Compound  Symmetry  System  Theory  Remark  Result
VAlY₃S₇  P6₃, hexagonal  -  ML-r2SCAN  -  bulk modulus 66 GPa
Cd₂SeS  P4̄m2, tetragonal  As atom occupying a Se lattice site  ML-r2SCAN+rVV10 with HSE06 band edges  further charges may be stable  transition level above valence band (0/-1) 0.86 eV
CrSe₂ (2L)  -  -  ML-r2SCAN+rVV10  this method failed a lab check  work of separation 0.441 J/m²
Bi₂Sr₂Ba₂O  I4/mmm, tetragonal  neutral missing O atom, O-rich  ML-r2SCAN  -  formation energy 6.37 eV
Ce6Zr2GaN3  P2/m  (101) surface  ML-r2SCAN  -  surface energy 1.10 J/m²
calcium bismuth niobate  P1, triclinic  -  ML-r2SCAN  -  bulk modulus 75 GPa
Au₅Pt₄P (150) surface  Cmcm, orthorhombic  -  ML-RPBE  -  adsorption energy of H by RPBE -0.28 eV
Si14Ni9As7  P212121  -  ML-r2SCAN  without LO-TO splitting  highest zone-center phonon frequency 453 cm⁻¹
Zn₀.₆₈₇₅Mg₀.₃₁₂₅O/Ga₀.₆₂₅Al₀.₃₇₅N heterojunction on In₀.₁₂₅Ga₀.₈₇₅N(0001)  -  -  ML-HSE06+SOC  this method failed a lab check  hole barrier from the first layer into the second -0.04 eV
Bi₂Na₄O₅  P1̄, triclinic  -  ML-r2SCAN  -  formation energy -1.52 eV per atom
CaSb₂O₄ (131) surface  C2/m, monoclinic  -  ML-r2SCAN  -  ionization potential 5.46 eV
ScNi₂Ga/ZnSe(001) interface  -  -  ML-r2SCAN  -  interface energy -0.38 J/m²
glassy 40.2SrO·30.7SiO₂·23.3MgO·5.8Ta₂O₅  -  -  ML-HSE06  a learned potential made the glass  estimated gap with tail states 5.22 eV
Rh₅Ga₆Zn₅Al₆  Immm, orthorhombic  -  ML-r2SCAN  -  plasma frequency 3.65 eV
Cs₂Mo₃O₁₉P₅ (101̄) surface  P2₁/m, monoclinic  from the bulk band edges  ML-HSE06  -  ionization potential 5.66 eV
Mn₃ScTe₁₄I₄  P1, triclinic  -  ML-r2SCAN  -  estimated band gap 0.31 eV